Ni3Ba4O10 in Cmce, orthorhombic by ML-r²SCAN → infrared intensity sum 10735 km/mol
Ba2CeF8 in C2/m by ML-r²SCAN → infrared intensity sum 3281 km/mol
InBa3Se4F in I4/mcm, tetragonal by ML-r²SCAN+rVV10 and r²SCAN → infrared intensity sum 2006 km/mol
xenotime-type lanthanum phosphate by ML-r²SCAN → infrared intensity sum 5034 km/mol
NiLiHSO5 in P21/c, monoclinic by ML-r²SCAN+U and HSE06 → infrared intensity sum 5615 km/mol
HfTiS6 in Pm by ML-r²SCAN+rVV10 and r²SCAN → infrared intensity sum 2252 km/mol
Al2InP3 in Cc, monoclinic by ML-r²SCAN → infrared intensity sum 2780 km/mol
GaSrOP in Pca21, orthorhombic by ML-r²SCAN → infrared intensity sum 2291 km/mol